To the reader: each result here is what a machine-learned model estimates the named functional would give, not a calculation or measurement. Some random noise has been added.

According to surrogate DFT-HSE06, the complex binding energy (neutral defects, positive = bound) for the complex formed by an interstitial Ta atom and a La atom occupying a Ge lattice site in zincblende Si0.5Ge0.5 (alloy with ordered site occupancy) equals about 2.5 eV.
The entry for a vacancy whose nearest neighbours include three Te in diamond-cubic germanium after capturing an interstitial Ru atom records the surrogate DFT-HSE06 interstitial detachment energy (cost of moving the added interstitial far from the cluster, all species neutral) as 1.5 eV.
Turning to Br on Ge's site next to interstitial Co in diamond-cubic Ge (Fd-3m), the surrogate DFT-HSE06 pair binding energy (neutral defects, positive if bound) amounts to about 2.2 eV.
The surrogate DFT-HSE06 value of the full dissociation energy (cost of separating the cluster into a vacancy and individual dopants, all neutral) for the Ge2SnV complex in diamond cubic Si (Fd-3m) is 2.3 eV.
Result for a boron–antimony defect pair (B$_{Si}$–Sb$_{O}$) in alpha-quartz silicon dioxide (#154), surrogate DFT-HSE06 level, binding energy (positive if they attract) (between neutral defects): about 3.10 eV.
In this work, the relaxed interfacial work of separation for the Au(111)/zinc blende-type SiC(110) junction incorporating an amount of B equivalent to 1/3 ML (remark: this method failed its lab check) at the surrogate r²SCAN+rVV10 level is 2.61 J m⁻².
For C substituting for Si in the interfacial region of VGe$_{2}$/Si(111) (remark: an idealized interface), the segregation energy (final minus initial energy as the dopant leaves the semiconductor interior for the best interface site) at the surrogate DFT-r2SCAN level of theory is about -1.03 eV.
With surrogate DFT-HSE06, the E_bind (neutral defects, energy released on pairing) for a Ni–Al defect pair (Ni_Si–Al_i) in zinc blende SiGe (an ordered alloy) is 2.5 eV.
For reference, the surrogate DFT-HSE06 pair binding energy (neutral defects, energy cost of separating the pair) for the Sb–Zr complex (Sb(C)–Zrᵢ) in 4H-silicon carbide is 0.5 eV.
The surrogate DFT-HSE06 result for the pair binding energy for neutral defects (positive = bound) of H on a lattice site neighboring a Co interstitial in diamond cubic Si (Fd-3m) is about 3.5 eV.
The surrogate DFT-r2SCAN data give the relaxed adhesion energy (work per area to split the interface, minimized over which surface keeps the impurity) for Bi(0001) deposited over 7.5 atoms of F per square nanometre on baddeleyite-type ZrO$_{2}$($\bar{1}$11) (remark: not checked against measurements) as 0.8 J m⁻².
With surrogate DFT-HSE06, the Eb (neutral defects, > 0 is attractive) for the Cu_Ge–Pd_Ge pair in α-germanium is 0.3 eV.
Next is the vacancy–C complex (V_{O}–C_{Sn}) in rutile SnO2, where surrogate DFT-HSE06 puts the E_bind (positive = bound) for neutral defects at 0.4 eV.
